Estimated by a model fitted to DFT

## diamond cubic Si [Fd-3m], S on Si's site next to interstitial K
ML-HSE results
remark: shallow levels aren't counted
transition level above valence band (+2/+1): 0.13 eV

## monoclinic gallium oxide, Be-Fe pair (Be_{i}–Fe_{Ga})
ML-estimated HSE results
remark: shallow levels aren't counted
transition level above valence band (+2/+1): 2.47 eV

## α-quartz SiO2 [P3221], Se on O's site next to interstitial K
ML-HSE results
remark: shallow levels aren't counted
transition level above valence band (+1/-1): 6.15 eV

## θ-alumina, Mo-K pair (MoAl–KAl)
estimated HSE results
remark: shallow levels aren't counted
transition level above valence band (-1/-2): 4.78 eV

## monoclinic hafnium oxide, Na-Ca pair (Na_{i}–Ca_{Hf})
estimated HSE results
remark: shallow levels aren't counted
transition level above valence band (+1/-1): 0.96 eV

## monoclinic ZrO2 [P21/c], Mg on Zr's site next to interstitial C
estimated HSE results
remark: shallow levels aren't counted
transition level above valence band (-2/-4): 4.23 eV

## 4H-silicon carbide, Co-vacancy pair (Co_{i}–V_{Si})
ML-HSE results
remark: shallow levels aren't counted
transition level above valence band (-2/-3): 2.95 eV

## h-boron nitride, Mn-Li pair (MnB–LiB)
ML-estimated HSE results
remark: shallow levels aren't counted
transition level above valence band (+2/+1): 0.24 eV